Estimates for ideal, clean interfaces

compound & theory & remark & work of separation [J m-2] \\
\hline
C15 NdPt₂(111) covered by hexagonal NbN(101̄0) & ML-r2SCAN+rVV10 & - & 2.43 \\
Pm-3m MgAu(110) on I41/amd Sn(110) & ML-r2SCAN+rVV10 & - & 1.39 \\
cubic KBr(100) covered by cubic La(111) & ML-r2SCAN+rVV10 & this method failed a lab check: work of separation & 0.38 \\
hexagonal NbSi₂(0001) covered by fcc Ac(110) & ML-r2SCAN+rVV10 & - & 2.2 \\
Bi(0001) on BN(110) (zinc blende structure) & ML-r2SCAN+rVV10 & this method failed its lab check & 0.45 \\
tetragonal MnIr(112) covered by cubic MgPd(110) & ML-r2SCAN+rVV10 & - & 3.22 \\
fcc Cu(100) covered by B2 YAg(111) & ML-r2SCAN+rVV10 & - & 2.67 \\
cubic Rb₂Se(110) covered by orthorhombic Ge₂ON₂(100) & ML-r2SCAN+rVV10 & - & 1.37 \\
trigonal La₂O₂S(0001) covered by cubic TaIr₃(110) & ML-r2SCAN+rVV10 & this method failed a lab check: work of separation & 1.83 \\
Pm-3m CoAl(100) on Fdd2 Au2O3(110) & ML-r2SCAN+rVV10 & this method failed a lab check: work of separation & 5.53 \\
I4/mcm Fe2B(101) on I-42m Cu2HgGeS4(110) & ML-r2SCAN+rVV10 & this method failed a lab check: work of separation & 1.7 \\
hexagonal Hf(101̄0) covered by fcc Au(111) & ML-r2SCAN+rVV10 & - & 3.99 \\
rhombohedral Bi₂Te₃(0001) covered by orthorhombic Fe₃C(010) & ML-r2SCAN+rVV10 & this method failed a lab check: work of separation & 1.86 \\
Fm-3m Al(110) on P21/m In6S7(100) & ML-r2SCAN+rVV10 & this method failed a lab check: work of separation & 1.26 \\
hexagonal YCu₅(0001) covered by hexagonal CuS(0001) & ML-r2SCAN+rVV10 & - & 2.5 \\
P63/mmc Ti2AlN(0001) on P6/mmm NbB2(0001) & ML-r2SCAN+rVV10 & - & 7.32 \\
R-3m RbSmO2(10-14) on F-43m InAs(110) & ML-r2SCAN+rVV10 & - & 0.55 \\
hexagonal Ti₂AlC(0001) covered by cubic ScSb(100) & ML-r2SCAN+rVV10 & - & 2.85 \\
orthorhombic Sr₂In₂O₅(100) covered by fcc Pt(100) & ML-r2SCAN+rVV10 & this method failed a lab check: work of separation & 2.14 \\
orthorhombic In₄Te₃(010) covered by chalcopyrite CuInTe₂(001) & ML-r2SCAN+rVV10 & - & 0.6 \\
zircon-type CaCrO₄(101) covered by trigonal ZrTe₂(0001) & ML-r2SCAN+rVV10 & this method failed a lab check: work of separation & 0.29 \\
tetragonal SmSF(001) covered by orthorhombic Ru₅Si₃(110) & ML-r2SCAN+rVV10 & this method failed a lab check: work of separation & 1.97 \\
I4/mmm Pt2Si(101) on Fm-3m Pb(111) & ML-r2SCAN+rVV10 & - & 1.92 \\
orthorhombic Sr₃As₄(010) covered by orthorhombic BiTi₈O₇(010) & ML-r2SCAN+rVV10 & this method failed a lab check: work of separation & 1.12 \\